Rough figures, taken from calculations and perturbed at random.

Checked the approximate r²SCAN activation barrier for 3D migration (upper bound) for diffusion of the Si_{Sn}-V_{Sn} complex in rutile tin dioxide (q = -4) and got 2.37 eV.
Evaluating the (1+/3+) CTL above the VBM for C on O's site next to Zr on Hf's site in monoclinic HfO2 (P21/c) with approximate PBE0 gives about 3.22 eV.
Evaluating the binding energy Eb (positive if bound) for neutral pair from neutral constituents for Sn_{In}–V_{In} in CuAu-type GaInAs₂ (atomically ordered alloy) (remark: Sn_In–v_In can rearrange into a lower defect; v_In can rearrange into a lower defect) with approximate HSE gives 0.5 eV.
As for GeSe on PbI2 (remark: this method failed a lab check: barrier for holes), the valence band offset ΔEv (positive if lower in GeSe) with approximate r2SCAN+rVV10 with HSE06 band edges comes out at about -2.27 eV.
Modelling the 2D heterostructure GaSe/PtO₂ with approximate r2SCAN+rVV10 with HSE06 band edges, one finds that the conduction band offset ΔEc (positive if lower in PtO₂) is about 0.74 eV.
In the approximate HSE description of B on Mg's site next to interstitial H in MgO (Fm-3m), the metastable (0/1+) CTL below the CBM is 4.42 eV.
What does approximate r2SCAN+rVV10 with HSE06 band edges give for the valence band offset ΔEv (positive if lower in Sb₂Te₃) of monoclinic HfZrO₄ (001) [ferroelectric hafnia (100)]/rhombohedral Sb₂Te₃ (0001)? about -3.39 eV.
Turning to Ta with Os in solid solution (700 K), the approximate r²SCAN lowest site segregation energy ΔE_seg amounts to 0.1 eV.
Approximate HSE predicts the (0/3+) CTL below the CBM for Nb_{Ti}–V_{O} in rutile (titanium dioxide) (remark: sensitive to the host's soft mode; Nb_Ti–v_O(+3) may not be converged) to be 0.26 eV.
The predicted binding energy Eb (positive if bound) for neutral pair from neutral constituents for O_{P}–V_{Ga} in gallium phosphide (remark: v_Ga can rearrange into a lower defect), using approximate HSE, is about 2.31 eV.
Checked the approximate r²SCAN Em in the (0 0 1) plane for Ru interstitial migration in corundum aluminum oxide (q = +1, unpaired electrons: 1) and got about 2.24 eV.
The approximate HSE binding energy Eb (positive if bound) for n-type limit, EF = Ec for F_{O}–F_{O} in rhombohedral perovskite LAO is about -0.5 eV.
Next is Re(0001) on CaF2(111) (fluorite structure) (remark: this method failed a lab check: a work of adhesion's change between two substrates), where approximate r2SCAN+rVV10 puts the work of separation at 0.3 J/m².
Result for diffusion of the In_{Hf}-V_{Hf} complex in polar orthorhombic hafnia (q = -5) (remark: The guest and the vacancy have formal charges of one sign, so they may repel, and be kept together only by the definition; The r2SCAN search in 96 sites also met a path whose top is at only about 2.2 eV), approximate r²SCAN level, maximum E_saddle among steps that move the dopant: about 3.0 eV.
The entry for a Hf₃Ge₂ contact on InP (001) (remark: this method failed its lab check) records the approximate r2SCAN with HSE06 band edges φBp as 0.7 eV.
